# Machine-learning estimates for possibly hypothetical materials (not calculations)

La5 Sn2 Te2(0 1 0) surface (Cmce, No. 64) by ML-RPBE -> adsorption energy of Cl by RPBE -2.74 eV
Al1 Ni1 Sr2(0001) surface (R3m, No. 160) by an ML model of the study of adsorption in HSE06 (starting from r2SCAN's structures) -> adsorption energy of O by HSE06 -2.07 eV
copper gallium ditelluride(1 0 0) surface (I-42d, No. 122) by an ML model of the study of adsorption in HSE06 (starting from r2SCAN+rVV10's structures) -> adsorption energy of S by HSE06 -0.03 eV
Al4 Os3 Ru1 Si2(0 1 0) surface (Amm2, No. 38) by ML-r2SCAN -> adsorption energy of F by r2SCAN -1.47 eV